Surrogate-model predictions

At the ML-estimated r²SCAN+rVV10 level, the TaRu (111) [P4/mmm]/Nb2B3 (010) [Cmcm] interface shows a work of separation per unit area of 4.36 J/m2.

At the ML-estimated r²SCAN+rVV10 level, I-42m V3S(110) on C2/m HgCdO2(100) (remark: this method failed a lab check: work of separation) shows a work of separation per unit area of 2.87 J/m2.